Estimates, from a fitted model

For each compound: ML-estimated lowest direct gap [eV]; ML-estimated highest optical phonon frequency [meV]; ML-estimated Debye θ [K]
ordered SnTe0.75Se0.25: 0.05, 8.17, 199